ML-r²SCAN gives LiCaPr5Si2Cl10 in #8 a G of 14.6 GPa.
ML-r²SCAN predicts that LaSnSb3 in Pna21 has a G of 24.8 GPa.
ML-r²SCAN gives Ca2CdNi4Ir12 in R3m a G of 98 GPa.
ML-r²SCAN gives the Mg-Ga-Al compound Mg5Ga2Al in #194 a G of 24.6 GPa.